Estimates, from a fitted model

compound | ML-estimated forbidden gap [electron-volts]
PbSe0.48S0.52: 0.29
Li6Ge2S7: 3.4
InKS6Zr2: 2.0
CsYS3O8: 5.2
Cs2Li2TiS4 (space group P42/mcm): 3.1
Rb2S3I4O20 (space group P-1, no. 2): 4.0
Ba2ErTaO6: 4.5
Al0.98B0.02N: 6.1
K0.07Na0.63CoO2: 1.0
BaFeSF: 1.7
CuTlHgGeSe4: 1.1
Ba0.25Sc2Sr0.75Te4: 0.9
ZnC2S2N2 (space group C2/m, no. 12): 4.2
Li0.75K2.25AlH6: 4.2
HIn: 2.0
Hf0.31Ti0.69Se2: 0.15
Na3BiH8S7: 2.4
NaInGeS4: 3.0
EuCu2SiO4: 2.3
SiS: 1.7
Ge2Os: 0.38
CsY(TeO3)2: 3.6
TlAgS2: 1.3
Na4PbSe3: 1.9